Provenance: each value below was estimated by a machine-learned model emulating the named method, and none was calculated or measured. Some random noise has been added.

Method: ML-r2SCAN; property: best-site segregation energy; structure: the Zr interstitial at the SiGe(110) face beneath a layer of SrSi (remark: an idealized interface); value: -2.2 eV.
For the BeTeV cluster in diamond cubic Si (Fd-3m) (remark: all defects neutral), the total vacancy-dopant binding energy at the ML-HSE06 level of theory is 4.79 eV.
The association energy (positive if bound) for neutral pair from neutral constituents for La on Si's site next to Pt on Si's site in diamond cubic Si (Fd-3m), according to ML-HSE06, is 1.9 eV.
We report the ML-r2SCAN relaxed work of separation (cost per unit area of detaching the film, with the impurity on the more favourable face) for Au(111) on MoN-terminated MoN(11-20) with C at an areal density of 7.2 nm^-2 between them (remark: not checked against measurements) as 1.2 J m⁻².
Result for the La(111)/Al-terminated Ti<sub>3</sub>AlC<sub>2</sub>(0001) junction incorporating an amount of S equivalent to 1.44 ML (remark: this method has passed no lab check, and failed one on pairs that react), ML-r2SCAN+rVV10 level, relaxed separation energy per unit area: 0.26 J m⁻².
Estimated interstitial-to-cluster binding energy for the Cu interstitial bound to a dopant-vacancy complex of composition In4V in diamond cubic silicon (remark: all defects neutral) (ML-HSE06): 1.7 eV.
Applied to Se_O–Pt_Al in corundum (aluminum oxide), ML-HSE06 gives the association energy for neutral defects (positive means attraction) as 1.45 eV.
Within the ML-HSE06 approximation, the complex binding energy for neutral defects (energy cost of separating the pair) for a defect pair of Al on the Ge site and Sn on the Si site (AlGe–SnSi) in zinc-blende Si0.5Ge0.5 (F-43m, #216, ordered arrangement of the alloy atoms) takes the value -0.2 eV.
With exchange and correlation described by ML-HSE06, the binding energy of the complex (positive means attraction) for neutral pair from neutral constituents for Bi on Si's site next to Ni on Si's site in diamond cubic Si (Fd-3m) is 1.8 eV.
The ML-HSE06 value of the binding energy (cost of moving the two defects far apart, all species neutral) for a pair of adjacent defects in 1L-WS<sub>2</sub> comprising an adsorbed Ti atom and a single Ag adatom is 2.2 eV.
At the ML-HSE06 level, the incremental binding energy (separate cluster and interstitial minus the combined complex, all neutral) for Si (elemental silicon) containing one Cl atom in an interstitial position attached to a cluster of four Se substituted next to a vacancy is about 1.56 eV.
Result for the defect in diamond cubic Si (Fd-3m) made by adding an extra C atom between lattice sites to a cluster of two B substituted next to a vacancy (remark: all defects neutral), ML-HSE06 level, interstitial-to-cluster binding energy: 4.5 eV.
The ML-r2SCAN+rVV10 prediction for the relaxed work of separation of the Ir(111)/BaO-terminated BaSnO<sub>3</sub>(001) boundary decorated with 3.9e14 atoms/cm² of O (remark: this method failed a lab check: a work of adhesion's change between two substrates) is 0.6 J m⁻².
The complex binding energy (isolated defects minus complex) for neutral defects that ML-HSE06 assigns to the H_i–Hf_Si complex in silicon-I is 1.1 eV.
Method: ML-HSE06; property: E_bind (neutral pair from neutral constituents, energy cost of separating the pair); structure: a vacancy of O next to Cl on O's site in rhombohedral LaAlO3 (R-3c); value: -0.2 eV.
Result for an interface between Pt<sub>7</sub>Cu and Si(110) containing As substituting for Si (remark: an idealized interface), ML-r2SCAN level, segregation energy (minimum dopant energy over interface sites minus its energy within the semiconductor): -0.9 eV.
